Values estimated by a neural network for known or invented materials.

formula & space group & system & theory & result \\
\hline
V3CrFe2S2O15 & P42nm & - & ML-r²SCAN+U shifted to the HSE06 gap & ideal solar cell efficiency η (thickness L = 0.5 μm, direct absorption) 11.0 % \\
Li7AsN4 & P42/nmc & - & ML-r2SCAN & electron effective mass m_e* along the c direction 0.59 m_e \\
La2Zn7Ge & P-4m2 & - & ML-r2SCAN & unscreened plasma energy of the conduction electrons 4.35 eV \\
tetragonal ErNi6Ge24Pb & No. 123 & - & ML-r2SCAN & average volume per atom 17.8 A^3/atom \\
CsErZnSe3 & Cmcm & at 300 K & ML-r²SCAN+rVV10 & LTC along the c-axis 1.53 W/(m K) \\
hexagonal Y3Zn7Ru & No. 194 & - & ML-r2SCAN & maximum phonon wavenumber 238 cm⁻¹ \\
Na2InGe2Cl7 & Imm2 & - & ML-r²SCAN+rVV10 & conduction-band density-of-states effective mass 1.32 m_e \\
C32H32Nb2O2 & P-1 & - & ML-r²SCAN+rVV10 & predicted direct gap E_g^dir 1.94 eV \\